formula & theory & specific interfacial energy [J/m²] \\
\hline
hafnium diboride contact on Ga$_{2}$AsSb(001) & ML-r²SCAN & 2.0 \\